Ni2(PoO3)H2 in Pnma, No. 62, evaluated at temperature T = 300 K by ML-r2SCAN+U -> lattice thermal conductivity κl in the c direction 6.0 W/m·K
Ba4GeP in P4/mmm, No. 123 by ML-r²SCAN -> elastic stiffness constant C66 19.7 GPa
Ho2Zr2Ge2OsRh4 in R-3m, No. 166 by ML-r²SCAN -> DOS at EF with SOC 0.406 per eV per atom
CsBaLuIrO6 in F-43m, No. 216 by ML-r²SCAN -> magnetic energy difference ΔE = E_other − EFM (lowest-energy other order) -72 meV per magnetic atom
pyrite-type PtAs2(110) on top of fcc Co(110) by ML-r2SCAN+rVV10 -> smallest cross-interface atomic separation 2.33 Å
ZnGa4Sb4Se in R3m, No. 160, evaluated at temperature T = 300 K by ML-r2SCAN+rVV10 -> heat-capacity-weighted anharmonic linewidth-to-frequency ratio in percent 0.84
Pu2CS in R-3m, No. 166 by ML-r²SCAN -> imaginary part of the dielectric constant due to interband transitions at 1.25 eV 13.3
Pm-3n Nb3Sn(100) on P63/mmc CoAs(10-10), fit 2 by ML-r2SCAN+rVV10 -> contact potential difference -1.40 eV
Ta8V4Mo9W4Au2 in P1 by ML-r²SCAN -> imaginary part of the dielectric constant due to interband transitions at 0.75 eV 78
Zr2RhAl3 in P63/mmc, No. 194 by ML-r²SCAN -> shear sound velocity 3.89 km/s
YCu2Sn in P63/mmc, No. 194 by ML-r²SCAN -> resistivity × MFP, worst axis 19.9 ×10⁻¹⁶ Ω m²
Ba2LaMg2NbO8 in I4/mcm by ML-r2SCAN shifted to the HSE06 gap -> absorption threshold for vertical transitions at α = 1 μm⁻¹ 4.44 eV